Within ML-r2SCAN+rVV10, the (021) surface of Sn2SeS [P21/m] is found to have a valence band maximum below the vacuum level of 4.77 eV.

Within ML-r2SCAN+rVV10, monolayer MoSSe (Se side down) on an Au(111) electrode is found to have an unrelaxed work of separation W_sep of 0.63 J/m2.